Predictions of a model fitted to DFT for materials that may not exist:

ML-r²SCAN+rVV10 gives Fm-3m HfN(100) on I-42d AgGaS2(101) a smallest cross-interface atomic separation of 2.43 Å. ML-DFT (r2SCAN) gives tetragonal ScPt2Ni9 (space group P4/mmm) an imaginary part of the interband dielectric function at 1.5 eV of 31.0.